Rough figures, taken from calculations and perturbed at random.

Modelling vacancy-mediated Cl diffusion on the O sublattice in β-Ga2O3 (triply positive) (remark: The guest and the vacancy have formal charges of one sign, so they may repel, and be kept together only by the definition) with approximate hybrid DFT (HSE06), one finds that the barrier to migration in the [0 1 0] direction is about 1.84 eV.
Turning to N_{i} migration in hexagonal La2O3 (triply negative), the approximate DFT (r2SCAN) energy barrier for migration within the (0 0 1) plane amounts to about 1.60 eV.
Evaluating the Em (3D) for vacancy-mediated Hf diffusion on the Ga sublattice in zinc-blende GaP (doubly negative) with approximate hybrid DFT (HSE06) gives about 2.13 eV.
If approximate DFT (r2SCAN) is used for Si_{i} migration in polar orthorhombic HfO2 (net charge +4), the resulting barrier to migration in the [0 0 1] direction is about 1.81 eV.
Question: For vacancy-mediated Ag diffusion on the Pt sublattice in fcc Pt, what is the Em (3D) in approximate DFT (r2SCAN)? Answer: 1.1 eV.
This section concerns Al migration by the vacancy mechanism in Nb (Im-3m, bcc, on Nb's site, paired with a vacancy of Nb), whose Em (3D) in approximate DFT (r2SCAN) is 0.2 eV.
Result for Sb_{i} migration in wurtzite BeO (triply positive) (remark: In r2SCAN a form with the displaced host atom further from the guest, or the host further rearranged, lies up to 0.1 eV below the lowest compact form), approximate hybrid DFT (HSE06) level, Em (3D): about 1.77 eV.
The approximate hybrid DFT (HSE06) data give the barrier to migration in the [0 0 1] direction for vanadium migration by the interstitial mechanism in GeO2 (P42/mnm, rutile, charge +2, unpaired electrons: 3) as 1.4 eV.
In the case of Sb_{i} migration in β-Si3N4 (singly positive), the barrier to migration in the [0 0 1] direction from approximate DFT (r2SCAN) is 0.2 eV.
Property: Em (3D); system: Hf_{i} migration in ordered zinc-blende Si0.5Ge0.5 (singly positive, unpaired electrons: 3) (remark: If the spin changes on the way, to 1 unpaired electrons, the barrier in r2SCAN could be as low as 1.88 eV; If the spin changes on the way, to 1 unpaired electrons, the barrier in HSE06 could be as low as 1.95 eV); approximate hybrid DFT (HSE06) value: about 2.02 eV.
Within the approximate hybrid DFT (HSE06) approximation, the energy barrier for migration within the (0 0 1) plane for He_{i} migration in hexagonal La2O3 (net charge 0) (remark: The lowest form's or the saddle's largest moves, in the smaller cell and then in HSE06, add up to over 0.8 Å, so HSE06's value is less sure) takes the value 1.01 eV.
[approximate DFT (r2SCAN)] The Em (3D) for Ni_{i} migration in rock-salt MgO (net charge 0) is 0.5 eV.
What does approximate hybrid DFT (HSE06) give for the Em (3D) of He migration by the interstitial mechanism in BAs (F-43m, zinc-blende, charge 0)? about 0.89 eV.
The approximate DFT (r2SCAN) data give the Em (3D) for vacancy-mediated Se diffusion on the Ge sublattice in diamond-cubic Ge (doubly negative) as about 1.2 eV.
The approximate hybrid DFT (HSE06) prediction for the Em (3D) of Al_{i} migration in α-quartz GeO2 (singly positive) is 2.9 eV.
